{"compound": "BaCo2Al2(201)", "space_group": "P4212, #90", "method": "ML-r²SCAN+rVV10", "WF [eV]": 3.23}
{"compound": "CaWO4", "space_group": "P-1, #2", "system": "migration of the Ca vacancy, ion charge: 2, path: the easiest", "method": "ML-HSE06 on a learned potential's paths", "migration energy barrier [eV]": 1.43}
{"compound": "Li3Mg7Al3Co2H30", "space_group": "P63, #173", "method": "ML-r²SCAN+rVV10", "bulk elastic modulus [GPa]": 45.5}
{"compound": "HfIr3Al2", "space_group": "P4/mmm", "system": "(103) surface", "method": "ML-RPBE", "energy of nitrogen adsorption with the revised Perdew–Burke–Ernzerhof (RPBE) functional [eV]": -0.97}
{"compound": "KPd2(112)", "space_group": "Imma, #74", "method": "ML-r²SCAN", "specific surface energy [J/m²]": 0.75}
{"compound": "PbY4Ni3O14", "space_group": "R-3m", "method": "ML-r²SCAN+U", "remark": "without LO-TO splitting", "ω_max(Γ) [1/cm]": 661}
{"compound": "Fe (110) coating on wurtzite-type BeO (11−20)", "method": "ML-r²SCAN+rVV10", "remark": "this method failed a lab check", "W_sep [J/m²]": 1.10}
{"compound": "Ag3Mg2AsO6", "space_group": "R-3c", "system": "(11-20) surface", "method": "ML-r²SCAN", "E_vac − E_VBM [eV]": 5.22}